Neural-network predictions:

ML-r2SCAN with HSE06 band edges gives ScB2 on ZnS(110) (remark: this method failed a lab check) a Schottky barrier height for electrons of 1.30 eV.